Ge<sub>31</sub>MoTe<sub>8</sub>Se<sub>24</sub> [Cm]
functional: ML-r²SCAN+rVV10
predicted energy gap including spin-orbit interaction: 0.16 eV

ScNiSb [F-43m]
functional: ML-r²SCAN shifted to the HSE06 gap
refractive index n (λ = 589 nm): 4.65